Calculated results with some random noise added

Task: estimate the approximate r2SCAN result for C on the N site paired with a N vacancy in ZrN (Fm-3m) (rock-salt).
Answer: migration barrier (in all three dimensions) 4.24 eV

Task: estimate the approximate r2SCAN result for Ag_int in charge state +1 in CaF2 (fluorite-type) (remark: r2SCAN's barrier changed by -0.33 eV from the smaller supercell to the larger, so it may not be converged in the cell's size).
Answer: kinetic barrier to long-range diffusion (in all three dimensions) 2.27 eV

Task: estimate the approximate r2SCAN result for P_int in charge state -1 in α-quartz SiO2.
Answer: migration barrier (along [0 0 1]) 1.51 eV

Q: What does approximate HSE06 give for the Ni interstitial, q = +2 in rhombohedral YOF (unpaired electrons: 2) (remark: In r2SCAN the search met a form with two or more host atoms on other elements' sites, 2.5 eV under the path's top)?
A: The activation energy for migration (within the (0 0 1) plane) is 2.83 eV.

Q: What does approximate HSE06 give for the interstitial Si atom in charge state 0 in bulk hexagonal BN (unpaired electrons: 2)?
A: The kinetic barrier to long-range diffusion (within the (0 0 1) plane) is 0.07 eV.

Q: What does approximate r2SCAN give for interstitial Cl [+1] in In2O3 (Ia-3) (bixbyite)?
A: The migration barrier (in all three dimensions) is 0.9 eV.

Q: What does approximate r2SCAN give for interstitial Al atoms with charge +1 in Si3N4 (β-phase)?
A: The rate-limiting migration barrier (along [0 0 1]) is 0.66 eV.

Q: What does approximate r2SCAN give for C on Ge moving with a neighbouring V_Ge in charge state 0 in Ge (diamond-cubic) (remark: The final single points moved r2SCAN's barrier by -0.16 eV, so it depends on the k-points, or on which electronic state a run finds; At the lowest form or the saddle a carrier is only weakly bound, and spreads over much of the supercell)?
A: The migration barrier (in all three dimensions) is 1.8 eV.

Q: What does approximate r2SCAN give for the Ga_B–V_B complex, q = -3 in zinc-blende BAs (remark: The r2SCAN search in 216 sites also met a path whose top is at only about 3.4 eV)?
A: The energy barrier for diffusion (excluding formation) (in all three dimensions) is 4.01 eV.

Task: estimate the approximate r2SCAN result for mobile interstitial Ni in the 0 charge state in Sc2O3 (bixbyite).
Answer: migration energy (in all three dimensions) 0.73 eV

Q: What does approximate r2SCAN give for interstitially diffusing In in the +1 charge state in C (diamond-cubic) (remark: In r2SCAN a form with the displaced host atom further from the guest, or the host further rearranged, lies up to 0.6 eV below the lowest compact form; At the highest saddle the closed shell isn't the lowest electronic state; If the spin changes on the way, to 2 unpaired electrons, the barrier in r2SCAN could be as low as 4.68 eV; If the spin changes on the way, to 2 unpaired electrons, the barrier in HSE06 could be as low as 4.81 eV)?
A: The diffusion barrier (in all three dimensions) is 5.09 eV.

Q: What does approximate r2SCAN give for Ar_int [0] in SrTiO3 (I4/mcm) (tetragonal)?
A: The migration barrier (within the (1 -1 0) plane) is 1.19 eV.

Task: estimate the approximate r2SCAN result for As_i in the +3 charge state in ZnO (P63mc) (wurtzite) (remark: In r2SCAN a form with the displaced host atom further from the guest, or the host further rearranged, lies up to 0.4 eV below the lowest compact form).
Answer: migration barrier (within the (0 0 1) plane) 1.1 eV

Q: What does approximate HSE06 give for interstitially diffusing W in the +2 charge state in wurtzite AlN (unpaired electrons: 2)?
A: The migration barrier (within the (0 0 1) plane) is 2.09 eV.

Task: estimate the approximate r2SCAN result for vacancy-mediated Ca diffusion in Y2O3 (Ia-3) (bixbyite, on Y's site, paired with a vacancy of Y, charge -4) (remark: The guest and the vacancy have formal charges of one sign, so they may repel, and be kept together only by the definition).
Answer: migration barrier (in all three dimensions) 2.73 eV

Q: What does approximate r2SCAN give for Zn migration by the interstitial mechanism in HfSiO4 (I41/amd) (zircon-type, charge 0)?
A: The migration barrier (along [0 0 1]) is 0.17 eV.

Task: estimate the approximate r2SCAN result for Zr migration by the interstitial mechanism in SiC (P63mc) (4H, charge +4).
Answer: migration barrier (within the (0 0 1) plane) 2.14 eV

Q: What does approximate HSE06 give for S_i carrying total charge +2 in HfO2 (polar orthorhombic)?
A: The kinetic barrier to long-range diffusion (along [0 0 1]) is 1.35 eV.

Task: estimate the approximate HSE06 result for Si on interstitial sites in the +4 charge state in YF3 (orthorhombic) (remark: 1 of the search's elastic bands or relaxations gave no result, which could hide a lower path).
Answer: long-range migration barrier (along [0 1 0]) 2.25 eV

Q: What does approximate r2SCAN give for mobile interstitial Hf carrying total charge 0 in GaP (F-43m) (zinc-blende, unpaired electrons: 2)?
A: The rate-limiting migration barrier (in all three dimensions) is 0.79 eV.

Q: What does approximate r2SCAN give for In on the Zr site paired with a Zr vacancy with charge -5 in ZrO2 (P21/c) (monoclinic) (remark: The guest and the vacancy have formal charges of one sign, so they may repel, and be kept together only by the definition)?
A: The migration barrier (along [0 0 1]) is 1.59 eV.

Task: estimate the approximate HSE06 result for S on interstitial sites with charge -2 in zircon, ZrSiO4 (remark: In r2SCAN a form with the displaced host atom further from the guest, or the host further rearranged, lies up to 0.7 eV below the lowest compact form).
Answer: migration energy (along [0 0 1]) 0.08 eV

Task: estimate the approximate r2SCAN result for interstitial Mo, q = +2 in GeO2 (rutile, unpaired electrons: 2).
Answer: diffusion barrier (along [0 0 1]) 1.83 eV

Task: estimate the approximate r2SCAN result for the +2 state of Mo interstitial in Al2O3 (θ-phase, unpaired electrons: 2).
Answer: migration barrier (along [0 1 0]) 0.35 eV